SrGe(AsO4)2 (space group C2/m), (001) surface, from the bulk band edges / ML-r2SCAN / ionization energy 4.99 eV
monolayer ZrNCl on Sn(101) / ML-r2SCAN+rVV10 with HSE06 band edges (remark: this method failed a lab check) / electron barrier 0.18 eV
(103)-oriented GaInNi₂ surface (space group P4/mmm, no. 123) / ML-r2SCAN / adsorption energy of H by r2SCAN -0.37 eV
cubic Co₂MnSi(110) on a tetragonal AgTaF₆(001) substrate / ML-r2SCAN+rVV10 with HSE06 band edges (remark: this method failed a lab check) / electron barrier 2.25 eV
Mg₂Al₂La (space group P-3m1, no. 164) / ML-r2SCAN / phonon-limited resistivity at 300 K 26.3 μΩ cm
Zn3Mo on amorphous HfO2 with 2 O/nm² between them / ML-r2SCAN (remark: a learned potential made the glass) / unrelaxed work of separation 2.00 J/m²
BaSnₓTi₁₋ₓO₃ (x = 0.25)/KNbO₃ heterojunction on a (001) SrTiO₃ substrate / an ML model of a dielectric-dependent hybrid + SOC (remark: this method failed a lab check) / hole barrier from the first layer into the second 0.04 eV
amorphous Se-As-In-Ga (17 at.% As, 7 at.% In and 5 at.% Ga, balance Se) / ML-r2SCAN+rVV10 (remark: a learned potential made the glass) / density 4.60 g/cm³